Properties predicted by machine learning for materials that may not exist:

## C46H26Cl6 (P-1, no. 2)
ML-r2SCAN+rVV10 results
electron band mass: 3.9 m_0

## SnTl2O2Cl4 (P63/mmc, no. 194)
ML-r2SCAN+rVV10 results
electron band mass: 0.56 m_0

## NpRbF6 (R-3m, no. 166)
ML-r2SCAN+rVV10 results
electron band mass: 23.8 m_0

## FeCoNiCuO4 (Pm, no. 6)
ML-r2SCAN+U results
electron band mass: 2.8 m_0

## Au2SbS2 (C2/m)
ML-r2SCAN+rVV10 results
electron band mass: 0.34 m_0

## PtRb2F6 (P-3m1, no. 164)
ML-r2SCAN results
electron band mass: 5.3 m_0

## Hf7Gd8GeO28 (P3, no. 143)
ML-r2SCAN results
electron band mass: 9.5 m_0

## MnFe2(VO4)3 (I222)
ML-r2SCAN+U results
electron band mass: 10.7 m_0

## ZrSO3 (P21/m, no. 11)
ML-r2SCAN results
electron band mass: 1.22 m_0

## MoTaCsO6 (Imma, no. 74)
ML-r2SCAN results
electron band mass: 1.43 m_0

## Li4Ra2SrP4 (Immm)
ML-r2SCAN results
electron band mass: 0.58 m_0

## PtCoCl6 (C2/c, no. 15)
ML-r2SCAN+U+rVV10 results
electron band mass: 5.8 m_0